These calculated values have been blurred a little, so none is exact

1. Si, complex formed by substitutional tellurium and hydrogen at an interstitial site: approximate HSE06 pairing energy for neutral pair from neutral constituents (isolated defects minus complex) 1.42 eV
2. monoclinic ZrO2 (P21/c), Ga on Zr's site next to Hf on Zr's site: approximate HSE06 (remark: the host may rearrange around Ga_Zr–Hf_Zr(+1); the host may rearrange around Ga_Zr(+1)) pairing energy for (Ga(Zr)-Hf(Zr))^{+} formed from Ga(Zr)^{+} + Hf(Zr)^{0} (isolated defects minus complex) 0.32 eV
3. 4H-SiC, complex formed by silicon-site aluminum and a native carbon interstitial: approximate HSE06 pairing energy for (Al(Si)-C(i))^{2-} formed from Al(Si)^{-} + C(i)^{-} (isolated defects minus complex) -0.22 eV
4. AlN, complex formed by aluminum-site beryllium and aluminum-site zinc: approximate HSE06 pairing energy for (Be(Al)-Zn(Al))^{+} formed from Be(Al)^{0} + Zn(Al)^{+} (isolated defects minus complex) -0.08 eV
5. ordered Hf0.5Zr0.5O2 (Pc, #7), complex formed by hafnium-site scandium and hafnium-site scandium, an ordered alloy: approximate HSE06 (remark: the host may rearrange around Sc_Hf–Sc_Hf(+1); the host may rearrange around Sc_Hf(+1)) pairing energy for (Sc(Hf)-Sc(Hf))^{+} formed from Sc(Hf)^{0} + Sc(Hf)^{+} (isolated defects minus complex) 0.99 eV
6. α-Al2O3 (R-3c), Mg on Al's site next to interstitial H: approximate HSE06 pairing energy for (Mg(Al)-H(i))^{2-} formed from Mg(Al)^{-} + H(i)^{-} (isolated defects minus complex) -0.37 eV
7. GaN, complex formed by gallium-site manganese and nitrogen-site sulfur: approximate HSE06 pairing energy for (Mn(Ga)-S(N))^{+} formed from Mn(Ga)^{0} + S(N)^{+} (isolated defects minus complex) 0.16 eV